These calculated values have been blurred a little, so none is exact

According to approximate HSE06, an Y-on-Hf substitution neighboring an Al-on-Hf substitution in HfO₂ in No. 29 has a charge-state transition level (0/2-) under the CBM of 4.41 eV.